- Sc₂Os₅PdB₂ (space group P4/mbm): ML-DFT-r2SCAN single-crystal elastic constant C13 187 GPa
- Sr₃YGa (space group Cm): ML-DFT-r2SCAN bulk modulus (K) 19 GPa
- Mn₂VO₃(AsO₄) (space group Cm), calculated at 300 K: ML-r²SCAN+U κ_L 2.56 W/(m·K)
- Ta₉GaFe₁₄CoAu₃ (space group P3m1): ML-DFT-r2SCAN density of states at the Fermi level 0.611 per eV per atom